Machine-learning estimates, not calculations

According to surrogate r²SCAN+rVV10, thallium bismuth sulfide (10-11) covered by ruthenium(0001) (remark: this method failed a lab check: work of separation) has a work of separation (WoS) of 2.04 J m-2.
At the surrogate r²SCAN+rVV10 level, indium monosulfide (010) covered by NdCd(110) (remark: this method failed a lab check: work of separation) shows a work of separation (WoS) of 1.97 J m-2.